zinc mercury selenide ZnHg2Se6 in R32 by ML-r²SCAN -> valence-band hole effective mass 1.0 m0
body-centered tetragonal In(101)/orthorhombic BaZnOS(010) interface by ML-r2SCAN+rVV10 with HSE06 band edges (remark: this method failed a lab check) -> φBn 0.8 eV
Sr8TaB2As2N7 in P-1 by ML-r2SCAN+rVV10 -> enthalpy of formation -1.3 eV atom⁻¹
chalcopyrite MgSiSb2, O_Sb, in the growth limit that most favours this defect by ML-r2SCAN+rVV10 with HSE06 band edges (remark: further charges may be stable) -> E_form (EF at midgap) 2.6 eV
amorphous As60B40 oxynitride with 26% N by ML-r2SCAN+rVV10 (remark: a learned potential made the glass) -> formation energy E_f -1.5 eV atom⁻¹
SrZr0.5Ti0.5O3/CaTiO3 on AgSbO3(001) by an ML model of a dielectric-dependent hybrid with spin–orbit coupling (remark: this method failed a lab check) -> VBM of the first layer relative to the second layer -0.3 eV
yttrium indium sulfide YInS3 in P21/m, (001) facet, from the bulk band edges by ML-r2SCAN+rVV10 -> E_vac − E_VBM 6.8 eV
Fm-3m TiC(100) on Fm-3m PbSe(111) by ML-r2SCAN+rVV10 (remark: this method failed a lab check) -> ideal work of separation 0.5 J/m2
tetragonal TiAl(101)/tetragonal Dy2O2Te(101) interface by ML-r2SCAN+rVV10 with HSE06 band edges (remark: this method failed a lab check; 4f levels left out) -> φBn 0.4 eV
silver nickel fluoride Ag2NiF8 in P21/c, (11-1) facet, from the bulk band edges by ML-HSE06 -> E_vac − E_VBM 10.4 eV
Hf6Ta2WTc7C8 in Pmm2 by ML-r²SCAN -> estimated E_gap 0.0 eV
hafnium molybdenum carbide HfMoC2 in R-3m by ML-r²SCAN -> estimated E_gap 0.0 eV
Y2Th4SnSe12 in Pm by ML-r2SCAN+rVV10 -> estimated E_gap 1.0 eV
yttrium selenide Y8Se3 in R-3m by ML-r2SCAN+D4 -> enthalpy of formation -1.0 eV atom⁻¹
Pd alloyed with Na (T = 750 K) by ML-r²SCAN -> ΔG_seg (bulk → GB) -0.2 eV
sodium bismuth oxide NaBiO2 in P21/m by ML-r2SCAN and r2SCAN+rVV10 -> electronic dielectric constant 4.6
interface of GaSb with GaAs0.1875Sb0.8125, (001) orientation, at the in-plane lattice constant of InP by ML-HSE06 with spin–orbit coupling (remark: this method failed a lab check) -> VBM of the first layer relative to the second layer 0.2 eV
amorphous GaTiAlON (28.6 at.% Ga, 8.1 at.% Ti, 6 at.% Al, 35.5 at.% O and 21.8 at.% N) by ML-HSE06 (remark: a learned potential made the glass) -> estimated gap with tail states 3.3 eV
potassium calcium rhenium oxide KCaReO5 in P4/nmm, W_Re, in the growth limit that most favours this defect by ML-r2SCAN+rVV10 with HSE06 band edges (remark: further charges may be stable) -> E_form (EF at midgap) 1.3 eV
calcium zinc phosphide CaZn2P2 in P-3m1 by ML-HSEsol -> static dielectric constant ε0 16
intermetallic CaY2Sn9 in P4/mmm by ML-r²SCAN -> ωp 6.2 eV
magnesium strontium tungsten oxide Mg6SrWO8 in P4/mmm, at a temperature of 300 K by ML-r2SCAN+U -> isotopically pure lattice thermal conductivity 8 W/mK
cubic ScNiSb(100)/cubic InP(100) junction by ML-r2SCAN+rVV10 with HSE06 band edges -> VBM of the film relative to the substrate 1.0 eV
Pnma SrZnO2(100) on C2/c BiVO4(010) by ML-r2SCAN+rVV10 with HSE06 band edges -> VBM of the film relative to the substrate 0.9 eV
Sr2P10S17 in Cm by ML-r2SCAN+rVV10 -> electron effective mass m* 2.0 m0
amorphous Hf0.57Al0.43O1.007N0.519 by ML-r²SCAN (remark: a learned potential made the glass) -> total dielectric constant (electronic + ionic) 17
benitoite-type BaTiSi3O9(0001)/monoclinic Ga2Se3(010) interface, fit 2 by ML-r2SCAN+rVV10 (remark: this method failed a lab check) -> ideal work of separation 1.2 J/m2
Ir(001)/BaWO4(001) (scheelite structure) by ML-r2SCAN+rVV10 with HSE06 band edges -> φBn 2.5 eV
interface of Hg0.625Mg0.375S0.8125Se0.1875 with In0.875Al0.125As, (001) orientation, at the in-plane lattice constant of GaSb by ML-HSE06 with spin–orbit coupling (remark: this method failed a lab check) -> VBM of the first layer relative to the second layer -0.7 eV
strontium zirconium titanium oxide Sr3Zr2TiO9 in P-3m1 by ML-r²SCAN -> static dielectric constant ε0 96
orthorhombic perovskite NaMgF3(001)/orthorhombic La2TiO5(001) interface by ML-r2SCAN+rVV10 (remark: this method failed a lab check) -> ideal work of separation 1.2 J/m2
Zn3Te2Se in Cc, Fe_Zn by ML-HSE06 (remark: further charges may be stable) -> trap level Et − Ev (0/+) 0.1 eV